Estimates from a network trained on simulations:

ML-r²SCAN+U run on TeSiS4 (I41/amd) finished: predicted band gap = 1.51 eV
ML-DFT (r2SCAN) run on ZrNbCN (P4/mmm) finished: predicted band gap = 0.00 eV